Predictions of a model fitted to DFT for known or invented materials (not first-principles results):

[ML-r2SCAN+U] NiSr₃O₄ (Immm, orthorhombic): conduction-band effective mass = 1.27 m_0
[ML-DFT (r2SCAN)] Hf₆GeBi₂ (P6̄2m, hexagonal), (112̄1) slab: E_surf = 1.41 J m⁻²
[ML-r2SCAN with HSE06 band edges] ordered In₀.₇₅Ga₀.₂₅N (Cm, monoclinic), N interstitial, in the growth regime where the defect forms most readily (remark: further charges may be stable): defect formation energy E^f for a mid-gap Fermi level = 2.59 eV
[ML-DFT (r2SCAN)] melt-quenched amorphous 71SiO₂–17.4Al₂O₃–11.6Ta₂O₅ (mol%) (remark: a learned potential made the glass): form. energy = -2.95 eV/atom
[ML-DFT (r2SCAN)] Sn₈Ni₇Co (P1̄, triclinic), Co–Ni antisite pair, charge: 0: swap energy ΔE_swap for two nearby atoms = 0.11 eV
[ML-RPBE] Sr2Rh3Ga (R-3m), (10-11) surface: CO adsorption energy (RPBE) = -2.60 eV
[ML-DFT (r2SCAN)] CsHS3 (P21), (100) surface: energy of chlorine adsorption with the regularized-restored SCAN (r²SCAN) functional = -0.27 eV
[ML-HSE06+SOC] junction between Hg₀.₁₈₇₅Zn₀.₆₈₇₅Cd₀.₁₂₅Se and ZnSe₁₋ₓTeₓ (x = 0.0625), (110) orientation, at the in-plane lattice constant of GaAs (remark: this method failed a lab check): conduction band discontinuity ΔE_c (positive if higher in ZnSe₀.₉₃₇₅Te₀.₀₆₂₅) = 0.53 eV
[ML-hybrid DFT (HSE06)] AgCe₂Ca₃Na₅Br₂₀ (Pnma, orthorhombic): predicted band gap = 1.70 eV
[ML-r2SCAN+rVV10] HfOSe in bilayer form (remark: this method failed a lab check): work of separation = 0.347 J m⁻²
[ML-r2SCAN+rVV10] Ba2Ta2Ga3Ge4Pt13 (Pmmm), (112) surface: WF = 4.15 eV
[ML-hybrid DFT (HSE06)] TlSr4Ti12TaO32 (R-3): predicted band gap = 4.04 eV